Estimates, from a fitted model

At 300 K, KSn3 has an ML-estimated elastic stiffness c_13 of 10.7 GPa.